trigonal KAg3S2 (P-3m1, trigonal) (temperature: 300) was studied in ML-r2SCAN, where its average lattice thermal conductivity κ_L at 300 K without isotope scattering (Boltzmann transport equation, r2SCAN) equals 0.69 W/m·K.
Within ML-r²SCAN with HSE06's shift, melt-quenched amorphous Zr0.71Al0.2Ge0.09O1.9 (remark: a learned potential made the glass; this method failed a lab check) is found to have a predicted Tauc band gap of 5.21 eV.
Within ML-r2SCAN, the TiC/SiGe (100) interface is found to have a specific interfacial energy of 1.08 J m⁻².
Within ML-r²SCAN+rVV10 with HSE06 band edges, the ZrTe2/ML WSi2N4 junction (remark: this method failed a lab check) is found to have an electron Schottky barrier of 2.01 eV.
amorphous Sc63Nb31La6 oxide was studied in ML-r²SCAN+rVV10 (remark: a learned potential made the glass), where its formation energy relative to the pure elements equals -3.49 eV atom⁻¹.
BaSnV2O8 (C2/m) was studied in ML-r2SCAN, where its hole effective mass m_p* equals 2.61 m0.
Within ML-r2SCAN, a single palladium impurity atom in body-centered tetragonal In is found to have a solution energy E_sol (elemental solute reference) of -0.47 eV.
Within ML-r²SCAN+rVV10, monoclinic RaGdAgS3 (C2/m, monoclinic) is found to have an electron effective mass m* of 0.48 m0.
Interstitial F in ZnGeF4 (R-3m) (in the growth that favours it most) was studied in ML-r²SCAN with HSE06 band edges (remark: further charges may be stable), where its formation energy for E_F in the middle of the band gap equals 0.17 eV.
Within ML-G0W0 with spin-orbit coupling, orthorhombic Zr3SnO8 (Cmme, orthorhombic) is found to have a predicted band gap of 5.15 eV.
tetragonal CrMn2Pt9 (P4/mmm, tetragonal) was studied in ML-r2SCAN, where its plasma frequency equals 4.68 eV.
Within ML-r2SCAN, the PtZn/Ge (110) interface is found to have a specific interfacial energy of 0.66 J m⁻².
monoclinic Mg2SrIn2As4 (C2/m, monoclinic) was studied in ML-r²SCAN+rVV10, where its ΔH_f equals -0.67 eV atom⁻¹.
Within ML-r2SCAN, tetragonal Y10Pb4C3 (I4/mmm, tetragonal) is found to have a ρ(300 K) of 77 μΩ·cm.
Ra migration by the interstitial mechanism in RaPt2S4 (P21/m) (charge: 1, path: the easiest) was studied in ML-r²SCAN+rVV10 on a learned potential's paths, where its barrier height for migration equals 1.04 eV.
BaAcGe3 (I-42d) was studied in ML-r2SCAN, where its ρ(300 K) equals 107 μΩ·cm.